Estimated by a model fitted to DFT

With surrogate HSE06, we obtain for a complex of Si substituting for Zr and substitutional Zn on the Zr site at nearest-neighbour separation in monoclinic ZrO2 (P21/c) (remark: shallow levels aren't counted) a transition level above valence band (+2/+1) of 0.26 eV.
With ML-predicted HSE06, we obtain for a Hf vacancy beside P at a Zr site in HfZrO4 (Pc) (an ordered alloy) (remark: shallow levels aren't counted) a transition level for -3/-5 relative to the VBM of 5.04 eV.
With ML-estimated HSE06, we obtain for Ga occupying one N site with one H atom in an interstitial position as its nearest neighbour in zinc-blende BN a binding energy evaluated at the valence band's top of -0.29 eV.
With estimated r2SCAN, we obtain for Ar in interstitial configuration in the -2 charge state in Si2N2O (orthorhombic) an activation energy for migration of 1.11 eV.
With ML-estimated HSE06, we obtain for Re substituting for Al directly beside the Y-on-Al substitution in wurtzite AlN a neutral binding energy of 0.28 eV.
Calculations on the first-neighbour pair formed by the Br_O substitutional defect and the Fe_i defect in alpha-SnO (P4/nmm) with surrogate HSE06 (remark: shallow levels aren't counted) yield a transition level above valence band (+2/+1) of 0.32 eV.
With surrogate HSE06, we obtain for interstitial S diffusion in Y3Al5O12 (Ia-3d) (garnet, charge 0) a kinetic barrier to long-range diffusion of 0.92 eV.
With ML-HSE06, we obtain for P on O's site next to a vacancy of Hf in monoclinic HfO2 a Fermi-level-dependent binding energy at the host's own trapped hole's level of 4.49 eV.